{"compound": "(Ge,Rb)Ox-inserted amorphous SiO2/HfO2 at a cation dose of 3.6×10¹⁴ cm⁻² (50% Ge, 50% Rb)", "method": "ML-r2SCAN", "remark": "a learned potential made the glass; this method failed a lab check; the HfO2 is largely crystalline", "threshold voltage shift [V]": -1.09}
{"compound": "In2PoSe2", "space_group": "I41md", "method": "ML-r²SCAN+rVV10", "effective mass of a hole (m*h) [m_e]": 1.3}
{"compound": "YSi2(001) (I41/amd) covered by KNdS2(10-14) (R-3m)", "method": "ML-r²SCAN+rVV10", "remark": "this method failed a lab check", "ideal work of separation [J m⁻²]": 0.7}
{"compound": "GaAs0.5Sb0.5/Si0.71875Ge0.28125 on AlAs(001)", "method": "ML-HSE06+SOC", "remark": "this method failed a lab check", "valence band offset ΔEv (positive if lower in Si0.71875Ge0.28125) [eV]": 0.5}
{"compound": "Sn0.7In0.16Ge0.14O1.92 glass", "method": "ML-r²SCAN+rVV10", "remark": "a learned potential made the glass", "ΔEf [eV atom⁻¹]": -1.7}
{"compound": "boron subphosphide (B6P)", "space_group": "R-3m", "system": "boron-site vacancy", "method": "ML-HSE06", "remark": "further charges may be stable", "(+/0) charge transition level above the VBM [eV]": 1.0}
{"compound": "Te4H16Ba2O15S", "space_group": "C2/c", "method": "ML-r²SCAN+rVV10", "CBM effective mass [m_e]": 2.6}
{"compound": "Ta33Zn7", "space_group": "P21/m", "system": "neutral zinc-site vacancy, Zn-rich", "method": "ML-r2SCAN", "E_f [eV]": 1.8}
{"compound": "SrAgC5O5·2H2O", "space_group": "Pbcm", "method": "ML-r²SCAN+rVV10", "effective mass of a hole (m*h) [m_e]": 4}
{"compound": "graphite/monolayer SnO junction", "method": "ML-r²SCAN+rVV10 with HSE06 band edges", "remark": "this method failed a lab check", "barrier height ΦBn [eV]": 2.4}
{"compound": "germanium tantalum titanium oxynitride glass (Ta/(Ge+Ta+Ti) = 0.22, Ti/(Ge+Ta+Ti) = 0.09, N/(N+O) = 0.39)", "method": "ML-HSE06", "remark": "a learned potential made the glass", "estimated band gap Eg including band-tail states [eV]": 3.2}
{"compound": "MoZnSi", "space_group": "Amm2", "method": "ML-r2SCAN", "bulk elastic modulus [GPa]": 182}